# Output of a DFT surrogate for possibly hypothetical materials (not calculations)

crystal; functional; result
film of tetragonal ZnGa2Te4 (100) on TiO2 (101) (I41/amd); ML-r²SCAN+rVV10 with HSE06 band edges; band offset VBM(ZnGa2Te4) − VBM(TiO2) 2.6 eV
film of antifluorite Na2O (110) on tetragonal TeO2 (100); ML-r²SCAN+rVV10 with HSE06 band edges; band offset VBM(Na2O) − VBM(TeO2) 0.7 eV